Estimated by a model fitted to DFT

S substituting for O paired with substitutional N on the O site at nearest-neighbour distance in bixbyite In2O3 was studied in ML-predicted HSE06 (remark: shallow levels aren't counted), where its +3/+1 level relative to the VBM equals 1.49 eV.
Within ML-estimated HSE06, the As_In-W_In pair in zinc-blende InP (remark: shallow levels aren't counted) is found to have a +2/+1 thermodynamic level (from VBM) of 0.73 eV.
Within ML-estimated HSE06, a complex of F replacing a N atom and a B interstitial in bulk hexagonal BN is found to have a binding energy of the neutral pair of 4.33 eV.
Within ML-predicted r2SCAN, interstitial Ge diffusion in Cu2O (Pn-3m) (cuprite, charge 0) is found to have a migration barrier of 0.51 eV.
Ga in place of one Si atom paired with Te in place of one O atom in orthorhombic Si2N2O was studied in surrogate HSE06 (remark: shallow levels aren't counted), where its transition level above valence band (-1/-3) equals 6.51 eV.
Within ML-predicted HSE06, As on C's site next to vanadium (V, which isn't a vacancy) on C's site in C (Fd-3m) (remark: shallow levels aren't counted) is found to have a charge-state transition level (1-/0) under the CBM of 0.43 eV.
A complex of interstitial H and a N interstitial in bulk 2H-WSe2 was studied in ML-predicted HSE06, where its binding energy for E_F pinned at the valence band's top equals -0.01 eV.
Interstitial Ge in the 0 charge state in TiO2 (I41/amd) (anatase) was studied in ML-HSE06, where its migration energy equals 1.03 eV.
Within surrogate r2SCAN, Co_i in the +2 charge state in SiC (4H) is found to have a migration barrier of 2.4 eV.
Within ML-HSE06, F on O's site next to K on Sc's site in cubic Sc2O3 (Ia-3) (remark: shallow levels aren't counted) is found to have a transition level above valence band (+2/+1) of 0.37 eV.
Within surrogate r2SCAN, Cr on interstitial sites with charge +2 in Ga2O3 (C2/m) (β-phase) is found to have a migration barrier of 0.71 eV.
Within ML-estimated HSE06, a Si atom occupying a Zn site beside Hf replacing a Zn atom in ZnTe (F-43m) (remark: shallow levels aren't counted) is found to have a +4/+2 thermodynamic level (from VBM) of 0.51 eV.